Machine-learning estimates, not calculations

Within ML-predicted r²SCAN+rVV10, a film of Rh (100) on CsPbF₃ (100) (remark: this method failed a lab check: work of separation) is found to have a work of separation of 0.92 J/m².
a film of Al (111) on ZrPtGe (100) was studied in ML-predicted r²SCAN+rVV10, where its work of separation equals 3.16 J/m².
a film of LiGa (100) on Bi₁₂GeO₂₀ (100) was studied in ML-predicted r²SCAN+rVV10 (remark: this method failed a lab check: work of separation), where its work of separation equals 1.56 J/m².
a film of ThGe (100) on Cu₂ZnSiS₄ (010) was studied in ML-predicted r²SCAN+rVV10 (remark: this method failed a lab check: work of separation), where its work of separation equals 0.99 J/m².